Rough figures, taken from calculations and perturbed at random

Task: estimate the approximate hybrid DFT (HSE06) result for Sn on Si's site next to interstitial Li in α-quartz SiO2 (P3221).
Answer: pairing energy (Fermi level at the valence band maximum, > 0 is attractive) 0.14 eV

Q: What does approximate hybrid DFT (HSE06) give for Si substituting for Hf adjacent to Ta substituting for Hf (Si<sub>Hf</sub>–Ta<sub>Hf</sub>) in HZO (HfZrO<sub>4</sub>) (Pc, #7) (an ordered alloy)?
A: The pairing energy (Si<sub>Hf</sub><sup>+1</sup> + Ta<sub>Hf</sub><sup>+1</sup> ⇌ (Si<sub>Hf</sub>-Ta<sub>Hf</sub>)<sup>+2</sup>, > 0 is attractive) is 0.33 eV.

Q: What does approximate hybrid DFT (HSE06) give for O on P's site next to a vacancy of In in zinc-blende InP (F-43m) (remark: O_P–v_In can rearrange into a lower defect; v_In can rearrange into a lower defect)?
A: The pairing energy (O<sub>P</sub><sup>+1</sup> + V<sub>In</sub><sup>-1</sup> ⇌ (O<sub>P</sub>-V<sub>In</sub>)<sup>0</sup>, > 0 is attractive) is 1.63 eV.

Task: estimate the approximate hybrid DFT (HSE06) result for As at a substitutional site adjacent to S at a substitutional site (As<sub>C</sub>–S<sub>C</sub>) in diamond (carbon) (remark: As_C–S_C(0) has rearranged away from the named sites; the host may rearrange around As_C–S_C(0)).
Answer: pairing energy (neutral pair from neutral constituents, > 0 is attractive) 3.01 eV

Task: estimate the approximate hybrid DFT (HSE06) result for Pt on Si's site next to Te on Si's site in diamond cubic Si (Fd-3m).
Answer: pairing energy (Fermi level at the valence band maximum, > 0 is attractive) 0.38 eV

Task: estimate the approximate hybrid DFT (HSE06) result for Nb substituting for W adjacent to the S vacancy (Nb<sub>W</sub>–V<sub>S</sub>) in 2H-tungsten disulfide (P6<sub>3</sub>/mmc, #194).
Answer: pairing energy (neutral pair from neutral constituents, > 0 is attractive) 0.2 eV

Q: What does approximate hybrid DFT (HSE06) give for C substituting for N adjacent to Sn substituting for Ga (C<sub>N</sub>–Sn<sub>Ga</sub>) in wurtzite gallium nitride (P6<sub>3</sub>mc, #186)?
A: The pairing energy (Fermi level in the middle of the gap, > 0 is attractive) is 0.58 eV.

Task: estimate the approximate hybrid DFT (HSE06) result for Mg substituting for Ti adjacent to Nb substituting for Ti (Mg<sub>Ti</sub>–Nb<sub>Ti</sub>) in anatase (titanium dioxide).
Answer: pairing energy (Mg<sub>Ti</sub><sup>-2</sup> + Nb<sub>Ti</sub><sup>+1</sup> ⇌ (Mg<sub>Ti</sub>-Nb<sub>Ti</sub>)<sup>-1</sup>, > 0 is attractive) 0 eV

Q: What does approximate hybrid DFT (HSE06) give for In substituting for Ga adjacent to Se substituting for As (In<sub>Ga</sub>–Se<sub>As</sub>) in ZB gallium arsenide?
A: The pairing energy (Fermi level in the middle of the gap, > 0 is attractive) is 0.36 eV.

Task: estimate the approximate hybrid DFT (HSE06) result for Ti substituting for In adjacent to Zn substituting for In (Ti<sub>In</sub>–Zn<sub>In</sub>) in bixbyite indium oxide (Ia-3, #206) (remark: the host may rearrange around Ti_In–Zn_In(+2); the host may rearrange around Zn_In(+1)).
Answer: pairing energy (Ti<sub>In</sub><sup>+1</sup> + Zn<sub>In</sub><sup>+1</sup> ⇌ (Ti<sub>In</sub>-Zn<sub>In</sub>)<sup>+2</sup>, > 0 is attractive) -0.17 eV

Q: What does approximate hybrid DFT (HSE06) give for Ga substituting for Sn adjacent to N substituting for O (Ga<sub>Sn</sub>–N<sub>O</sub>) in tetragonal rutile tin dioxide?
A: The pairing energy (Ga<sub>Sn</sub><sup>-1</sup> + N<sub>O</sub><sup>0</sup> ⇌ (Ga<sub>Sn</sub>-N<sub>O</sub>)<sup>-1</sup>, > 0 is attractive) is 0.02 eV.

Task: estimate the approximate hybrid DFT (HSE06) result for Al on Ti's site next to a vacancy of O in tetragonal SrTiO3 (I4/mcm) (remark: sensitive to the host's soft mode; the perfect host can distort, which the reference lacks).
Answer: pairing energy (Al<sub>Ti</sub><sup>-1</sup> + V<sub>O</sub><sup>+2</sup> ⇌ (Al<sub>Ti</sub>-V<sub>O</sub>)<sup>+1</sup>, > 0 is attractive) -0.4 eV

Task: estimate the approximate hybrid DFT (HSE06) result for C on O's site next to Li on Ga's site in β-Ga2O3 (C2/m) (remark: C_O–Li_Ga(+4) has rearranged away from the named sites; C_O(+5) may not be converged).
Answer: pairing energy (Fermi level at the host's own trapped hole's level, > 0 is attractive) 5.58 eV

Q: What does approximate hybrid DFT (HSE06) give for Mg substituting for Zn adjacent to an interstitial F atom (Mg<sub>Zn</sub>–F<sub>i</sub>) in IGZO (InGaZnO<sub>4</sub>) (P2/m, #10) (an ordered alloy) (remark: Mg_Zn–F_i can rearrange into a lower defect; F_i can rearrange into a lower defect)?
A: The pairing energy (Mg<sub>Zn</sub><sup>0</sup> + F<sub>i</sub><sup>-1</sup> ⇌ (Mg<sub>Zn</sub>-F<sub>i</sub>)<sup>-1</sup>, > 0 is attractive) is 0.4 eV.

Task: estimate the approximate hybrid DFT (HSE06) result for Sc substituting for Hf adjacent to Y substituting for Hf (Sc<sub>Hf</sub>–Y<sub>Hf</sub>) in ferroelectric orthorhombic hafnium oxide (remark: the host may rearrange around Sc_Hf–Y_Hf(0)).
Answer: pairing energy (neutral pair from neutral constituents, > 0 is attractive) 0.71 eV

Task: estimate the approximate hybrid DFT (HSE06) result for Na substituting for Cd adjacent to P substituting for Te (Na<sub>Cd</sub>–P<sub>Te</sub>) in zinc-blende cadmium telluride (remark: the host may rearrange around Na_Cd–P_Te(+2); the host may rearrange around P_Te(+1)).
Answer: pairing energy (Na<sub>Cd</sub><sup>-1</sup> + P<sub>Te</sub><sup>+1</sup> + 2 h⁺ ⇌ (Na<sub>Cd</sub>-P<sub>Te</sub>)<sup>+2</sup>, > 0 is attractive) 0.81 eV

Task: estimate the approximate hybrid DFT (HSE06) result for Cd substituting for Ga adjacent to the Ga vacancy (Cd<sub>Ga</sub>–V<sub>Ga</sub>) in 3C-gallium phosphide (remark: Cd_Ga–v_Ga(0) can rearrange into a lower defect; the host may rearrange around Cd_Ga–v_Ga(0); Cd_Ga–v_Ga can rearrange into a lower defect; v_Ga can rearrange into a lower defect).
Answer: pairing energy (Cd<sub>Ga</sub><sup>-1</sup> + V<sub>Ga</sub><sup>0</sup> + h⁺ ⇌ (Cd<sub>Ga</sub>-V<sub>Ga</sub>)<sup>0</sup>, > 0 is attractive) 1.94 eV

Task: estimate the approximate hybrid DFT (HSE06) result for Si substituting for Al adjacent to an interstitial H atom (Si<sub>Al</sub>–H<sub>i</sub>) in sapphire (alumina).
Answer: pairing energy (Si<sub>Al</sub><sup>+1</sup> + H<sub>i</sub><sup>-1</sup> ⇌ (Si<sub>Al</sub>-H<sub>i</sub>)<sup>0</sup>, > 0 is attractive) 0.69 eV

Q: What does approximate hybrid DFT (HSE06) give for C substituting for N adjacent to an interstitial H atom (C<sub>N</sub>–H<sub>i</sub>) in β-silicon nitride?
A: The pairing energy (C<sub>N</sub><sup>-1</sup> + H<sub>i</sub><sup>-1</sup> ⇌ (C<sub>N</sub>-H<sub>i</sub>)<sup>-2</sup>, > 0 is attractive) is -0.69 eV.

Q: What does approximate hybrid DFT (HSE06) give for Sr substituting for La adjacent to Y substituting for La (Sr<sub>La</sub>–Y<sub>La</sub>) in hexagonal lanthanum oxide (P-3m1, #164) (remark: the host may rearrange around Sr_La–Y_La(+1))?
A: The pairing energy (Sr<sub>La</sub><sup>0</sup> + Y<sub>La</sub><sup>+1</sup> ⇌ (Sr<sub>La</sub>-Y<sub>La</sub>)<sup>+1</sup>, > 0 is attractive) is 0.24 eV.

Q: What does approximate hybrid DFT (HSE06) give for La substituting for Ca adjacent to O substituting for F (La<sub>Ca</sub>–O<sub>F</sub>) in fluorite calcium fluoride (remark: the host may rearrange around La_Ca–O_F(-2); the host may rearrange around La_Ca(-2); some electrons of La_Ca(-2) may be the host's own; a lower state of La_Ca(-2) may be missing)?
A: The pairing energy (Fermi level at the conduction band minimum, > 0 is attractive) is -0.44 eV.

Q: What does approximate hybrid DFT (HSE06) give for Sn substituting for In adjacent to the Ga vacancy (Sn<sub>In</sub>–V<sub>Ga</sub>) in CuAu-I ordered InGaAs<sub>2</sub> (P-4m2, #115) (an ordered alloy) (remark: Sn_In–v_Ga can rearrange into a lower defect; v_Ga can rearrange into a lower defect)?
A: The pairing energy (Fermi level at the conduction band minimum, > 0 is attractive) is 0.76 eV.

Q: What does approximate hybrid DFT (HSE06) give for Si substituting for Al adjacent to the As vacancy (Si<sub>Al</sub>–V<sub>As</sub>) in zinc-blende aluminum arsenide (remark: Si_Al–v_As can rearrange into a lower defect)?
A: The pairing energy (Si<sub>Al</sub><sup>+1</sup> + V<sub>As</sub><sup>-1</sup> ⇌ (Si<sub>Al</sub>-V<sub>As</sub>)<sup>0</sup>, > 0 is attractive) is 0.65 eV.

Task: estimate the approximate hybrid DFT (HSE06) result for Ag substituting for Zn adjacent to S substituting for O (Ag<sub>Zn</sub>–S<sub>O</sub>) in wurtzite zinc oxide.
Answer: pairing energy (Fermi level in the middle of the gap, > 0 is attractive) 0.23 eV